Approximate values from a learned model for materials that may not exist (not simulated directly)

With ML-r2SCAN+rVV10 with HSE06 band edges, we obtain for the hexagonal TaB2(10-11)/cubic KBr(110) interface, coincidence cell 3 (remark: this method failed a lab check) a Schottky barrier to the conduction band of 2.15 eV. Calculations on the hexagonal Ti(10-11)/monoclinic InGa3N4(010) [wurtzite (11-20)] interface with ML-r2SCAN+rVV10 with HSE06 band edges (remark: this method failed a lab check) yield a Schottky barrier to the conduction band of 0.13 eV. Calculations on the orthorhombic V2C(010)/monoclinic InGa3N4(010) [wurtzite (11-20)] interface with ML-r2SCAN+rVV10 with HSE06 band edges (remark: this method failed a lab check) yield a Schottky barrier to the conduction band of 0.13 eV. Calculations on the CuAu-I-type MnPt(101)/cubic MgSe(100) interface with ML-r2SCAN+rVV10 with HSE06 band edges (remark: this method failed a lab check) yield a Schottky barrier to the conduction band of 0.55 eV. With ML-r2SCAN+rVV10 with HSE06 band edges, we obtain for the orthorhombic Mo2C(010)/cubic CdF2(111) interface, coincidence cell 3 (remark: this method failed a lab check) a Schottky barrier to the conduction band of 0.27 eV. Calculations on Fm-3m Pt(111) on P-6c2 BaTiSi3O9(0001) with ML-r2SCAN+rVV10 with HSE06 band edges (remark: this method failed a lab check) yield a Schottky barrier to the conduction band of 2.32 eV. With ML-r2SCAN+rVV10 with HSE06 band edges, we obtain for Pm-3m ThRh3(110) on I-42m Cu2CdGeTe4(110) (remark: this method failed a lab check) a Schottky barrier to the conduction band of 0.25 eV. With ML-r2SCAN+rVV10 with HSE06 band edges, we obtain for Fm-3m LaBi(100) on F-43m BN(110) (remark: this method failed a lab check) a Schottky barrier to the conduction band of 1.92 eV. Calculations on the body-centered cubic V(110)/cubic AlSb(100) interface with ML-r2SCAN+rVV10 with HSE06 band edges (remark: this method failed a lab check) yield a Schottky barrier to the conduction band of 1.05 eV. Calculations on Cmcm ZrSi2(010) on I4/mmm Bi2O2Se(103) with ML-r2SCAN+rVV10 with HSE06 band edges (remark: this method failed a lab check) yield a Schottky barrier to the conduction band of -0.54 eV. Calculations on the α-Ga(001)/rhombohedral Sb2Te2Se(0001) interface with ML-r2SCAN+rVV10 with HSE06 band edges (remark: this method failed a lab check) yield a Schottky barrier to the conduction band of -0.30 eV. Calculations on the tetragonal Mn2Au(001)/rhombohedral GeTe(11-20) interface with ML-r2SCAN+rVV10 with HSE06 band edges (remark: this method failed a lab check) yield a Schottky barrier to the conduction band of 0.54 eV. Calculations on the orthorhombic Zr3AlN(001)/cubic MgAl2O4(110) interface with ML-r2SCAN+rVV10 with HSE06 band edges (remark: this method failed a lab check) yield a Schottky barrier to the conduction band of 2.58 eV. Calculations on the A15 W(100)/tetragonal AgTcO4(001) interface with ML-r2SCAN+rVV10 with HSE06 band edges (remark: this method failed a lab check) yield a Schottky barrier to the conduction band of 0.12 eV. Calculations on the cubic MgAu(100)/rhombohedral Bi2Se3(0001) interface with ML-r2SCAN+rVV10 with HSE06 band edges (remark: this method failed a lab check) yield a Schottky barrier to the conduction band of -0.85 eV. With ML-r2SCAN+rVV10 with HSE06 band edges, we obtain for Pnma IrGe(001) on I41/a BaMoO4(112), fit 2 (remark: this method failed a lab check) a Schottky barrier to the conduction band of 1.15 eV. Calculations on P63/mmc V2GaC(0001) on I-42m Ag2BaGeS4(100), fit 2 with ML-r2SCAN+rVV10 with HSE06 band edges (remark: this method failed a lab check) yield a Schottky barrier to the conduction band of 1.14 eV. With ML-r2SCAN+rVV10 with HSE06 band edges, we obtain for the face-centered cubic Au(100)/tetragonal Ga2AsP(100) [zincblende (110)] interface (remark: this method failed a lab check) a Schottky barrier to the conduction band of 1.15 eV. With ML-r2SCAN+rVV10 with HSE06 band edges, we obtain for I41/amd Mo2N(001) on Pn-3m Ag2O(110) (remark: this method failed a lab check) a Schottky barrier to the conduction band of 0.15 eV. With ML-r2SCAN+rVV10 with HSE06 band edges, we obtain for P63/mmc Ho(10-10) on Pnma Sb2Se3(100) (remark: this method failed a lab check; 4f levels left out) a Schottky barrier to the conduction band of 0.41 eV. Calculations on the hexagonal WN(0001)/orthorhombic BiVO4(001) interface with ML-r2SCAN+rVV10 with HSE06 band edges (remark: this method failed a lab check) yield a Schottky barrier to the conduction band of 0.54 eV. Calculations on the cubic ZrRu(110)/cubic CdTe(111)B interface with ML-r2SCAN+rVV10 with HSE06 band edges (remark: this method failed a lab check) yield a Schottky barrier to the conduction band of 0.40 eV. Calculations on the cubic RuAl(110)/monoclinic La2SiO5(100) interface with ML-r2SCAN+rVV10 with HSE06 band edges (remark: this method failed a lab check) yield a Schottky barrier to the conduction band of 2.62 eV. Calculations on P63/mmc Ti(10-11) on Fm-3m LiI(100) with ML-r2SCAN+rVV10 with HSE06 band edges (remark: this method failed a lab check) yield a Schottky barrier to the conduction band of 1.37 eV. Calculations on the full-Heusler Co2FeAl(111)/monoclinic NdNbO4(22-1) interface with ML-r2SCAN+rVV10 with HSE06 band edges (remark: this method failed a lab check; 4f levels left out) yield a Schottky barrier to the conduction band of 1.15 eV. Calculations on Pmmn Ag3Sn(001) on P21/c ZrO2(110) with ML-r2SCAN+rVV10 with HSE06 band edges (remark: this method failed a lab check) yield a Schottky barrier to the conduction band of 1.80 eV. With ML-r2SCAN+rVV10 with HSE06 band edges, we obtain for the cubic ScAl3(110)/tetragonal MnF2(100) interface (remark: this method failed a lab check) a Schottky barrier to the conduction band of 1.96 eV. Calculations on the tetragonal V8N(100)/cubic GaSb(110) interface with ML-r2SCAN+rVV10 with HSE06 band edges (remark: this method failed a lab check) yield a Schottky barrier to the conduction band of 0.35 eV. With ML-r2SCAN+rVV10 with HSE06 band edges, we obtain for the cubic ThN(111)/hexagonal YSF(10-10) interface (remark: this method failed a lab check) a Schottky barrier to the conduction band of 0.37 eV. Calculations on the trigonal TiTe2(0001)/tetragonal InGaP2(100) [zincblende (110)] interface with ML-r2SCAN+rVV10 with HSE06 band edges (remark: this method failed a lab check) yield a Schottky barrier to the conduction band of 1.29 eV. Calculations on the rhombohedral Bi4Se3(0001)/monoclinic MnPS3(001) interface with ML-r2SCAN+rVV10 with HSE06 band edges (remark: this method failed a lab check) yield a Schottky barrier to the conduction band of 0.76 eV. Calculations on the cubic YZn(110)/orthorhombic Nd2S3(101) interface with ML-r2SCAN+rVV10 with HSE06 band edges (remark: this method failed a lab check; 4f levels left out) yield a Schottky barrier to the conduction band of -0.34 eV.